To the reader: each result here is what a machine-learned model estimates the named functional would give, not a calculation or measurement. Some random noise has been added.

For a system consisting of a single B interstitial trapped by the dopant-decorated vacancy P2V in diamond cubic Si (Fd$\bar{3}$m), the surrogate HSE06 interstitial trapping energy (energy before capture minus energy after, neutral charge states throughout) is 5.45 eV.
In the case of F$_{\mathrm{Si}}$–S$_{\mathrm{i}}$ in zinc-blende GeSi (an ordered alloy), the E$_{bind}$ (positive = bound) for neutral defects from surrogate HSE06 is about 3.5 eV.
The value we adopt for the surrogate HSE06 binding energy (positive if they attract) (between neutral defects) of an interstitial C atom complexed with Ba on the Si site (C(i)–Ba(Si)) in zinc-blende GeSi (modeled as an ordered alloy) is 0.9 eV.
What does surrogate HSE06 give for the binding energy (neutral pair from neutral constituents, positive = bound) of the zirconium–rhenium complex (ZrSi–ReSi) in zinc blende GeSi (atomically ordered alloy)? 0.8 eV.
Surrogate HSE06 | the N-B pair (N_Ge–B_Si) in zinc-blende Si0.5Ge0.5 (F-43m, ordered arrangement of the alloy atoms) | binding energy Eb (neutral defects, positive = bound) | 0.8 eV
The E_bind (> 0 is attractive) for neutral defects for platinum in an interstitial position paired with nitrogen in an interstitial position in zinc-blende SiGe (F-43m, an ordered alloy), according to surrogate HSE06, is about 1.83 eV.
We report the surrogate HSE06 E_bind (> 0 is attractive) for neutral pair from neutral constituents for a defect pair of Al in an interstitial position and B in an interstitial position in zinc-blende SiGe (an ordered alloy) as 1.7 eV.
Note that the surrogate HSE06 trapping energy (energy released when the neutral cluster binds one more neutral interstitial) for one Al atom in an interstitial position trapped by a monovacancy with three Al substituted in its first shell in Ge is 3.03 eV.
Surrogate HSE06 | an extra O atom between lattice sites held at a vacancy decorated with four As on adjacent substitutional sites in α-germanium | trap binding energy (last interstitial only, all species neutral, positive if trapped) | 0.6 eV
At the surrogate HSE06 level, the trapping energy (energy released when the neutral cluster binds one more neutral interstitial) for diamond cubic Si (Fd-3m) containing a single Ni interstitial attached to a monovacancy with four B substituted in its first shell is 1.34 eV.
The surrogate HSE06 association energy (neutral defects, isolated defects minus complex) for a La–Br defect pair (La_Si–Br_Ge) in zinc-blende Si₀.₅Ge₀.₅ (an ordered alloy) is 3.6 eV.
Density functional theory with surrogate HSE06 puts the binding energy (positive if they attract) (between neutral defects) for the Ca-Hf pair (CaGe–HfSi) in zinc-blende Si$_{0.5}$Ge$_{0.5}$ (F$\bar{4}$3m, cubic, compositionally ordered alloy) at 2.5 eV.
Surrogate HSE06 predicts the E_bind (positive = bound) for neutral defects for Na on Ge's site next to Ta on Ge's site in zinc-blende SiGe (F-43m, an ordered alloy) to be about 1.42 eV.
